Output of a DFT surrogate for possibly hypothetical materials (not simulated directly)

Calculations on ZnO(10-10) contacted by PdSn₃ with ML-r²SCAN with HSE06 band edges (remark: this method failed a lab check) yield an n-type Schottky barrier height of -0.03 eV.
With ML-r²SCAN with HSE06 band edges, we obtain for Si(111) contacted by Co₂P (remark: this method failed a lab check) an n-type Schottky barrier height of 0.49 eV.
With ML-r2SCAN, we obtain for monoclinic SrRhP (001) in P2₁/c a surface energy per unit area of 1.01 J/m2.
Calculations on rhombohedral CsNiAsO₄ in R-3 with ML-r²SCAN+U and HSE06 yield a clamped-ion dielectric permittivity ε(∞) of 2.97.
Calculations on orthorhombic LaV₂O₅ (001) in Cmcm (from the bulk band edges) with ML-r²SCAN+U yield an ionization potential of 3.43 eV.
With ML-DD-RSH-CAM, we obtain for the N_O defect in orthorhombic KNa₂BO₃ in Pmmn (remark: further charges may be stable) a trap level Et − Ev (0/+) of 1.38 eV.
With ML-r2SCAN, we obtain for amorphous Sn₀.₆₄Zn₀.₂₈Zr₀.₀₈Ox (remark: a learned potential made the glass) an εs of 15.3.
With ML-HSE06, we obtain for monoclinic VBO₄ in C2/c a total (electronic + ionic) dielectric constant of 7.1.